RhAl on amorphous HfSiO4 by ML-DFT-r2SCAN (remark: a learned potential made the glass; this method failed a lab check) → gate electrode EWF 4.4 eV
Nb$_{3}$Cu on a-SiO$_{2}$ by ML-DFT-r2SCAN (remark: a learned potential made the glass; this method failed a lab check) → gate electrode EWF 4.0 eV
ordered Sn$_{0.5}$Si$_{0.5}$As [Cm] by ML-DD-RSH-CAM with spin-orbit coupling → predicted energy band gap 1.0 eV
Cs$_{3}$C$_{2}$N$_{2}$Cl [P$\bar{3}$m1], (0001) surface by ML-r2SCAN+U+rVV10 → surface energy per unit area 0.2 J m⁻²
ZrMgCu$_{2}$O$_{4}$ [Pnnm] by ML-DFT-r2SCAN → elastic shear modulus 47 GPa
magnesium selenide [P6$_{3}$mc] by ML-r2SCAN+rVV10, without spin-orbit coupling, over all directions → electron effective mass 0.22 m₀
AuPd$_{2}$Ag$_{7}$ZnMg$_{3}$ [Amm2] by ML-DFT-r2SCAN → plasma frequency ω$_{p}$ 6.6 eV
amorphous Si96Mg4 oxynitride with 5% N by ML-r2SCAN+rVV10 (remark: a learned potential made the glass) → Young modulus 78 GPa
Pt$_{4}$Pd$_{3}$Fe [C2/m], (100) surface by ML-DFT-r2SCAN → work function 5.0 eV
Ir(111)–C-terminated MoC(0001) interface by ML-r2SCAN+rVV10 (remark: this method failed a lab check) → interfacial work of separation 5.8 J m⁻²
iron germanium sulfide [I$\bar{4}$], (101) surface by ML-DFT-r2SCAN → ΔE_S* (r2SCAN) 0.0 eV
IrY$_{2}$O$_{6}$ [Fd$\bar{3}$m] by ML-DFT-r2SCAN → bulk modulus K 165 GPa